# ML estimates for known or invented materials

According to ML-HSE06, monoclinic Sn2SiF8 (space group C2/m, no. 12) has an electronic dielectric constant of 2.58.

At the ML-HSE06 level, monoclinic LaAsS3 (space group P2_1/m, no. 11) shows a predicted band gap of 1.55 eV.